Formula, Symmetry, Method, Remark, Result
CaPt2Sn, Fmm2, ML-r2SCAN, -, modulus of elasticity in shear 32.4 GPa
TiAl₃(112) on GaAs(110), -, ML-r2SCAN+rVV10, this method failed a lab check, interface separation energy 1.51 J m⁻²
amorphous Si56Al37Ti7 oxynitride with 28% N, -, ML-r2SCAN, a learned potential made the glass, energy of formation (E_form) -2.40 eV per atom
"In₀.₁₈₇₅Al₀.₈₁₂₅As/In₀.₂₅Al₀.₇₅As heterostructure, coherently strained to (001)-oriented In₀.₆₈₇₅Ga₀.₃₁₂₅As", -, ML-HSE06+SOC, this method failed a lab check, valence band step from In₀.₂₅Al₀.₇₅As to In₀.₁₈₇₅Al₀.₈₁₂₅As -0.02 eV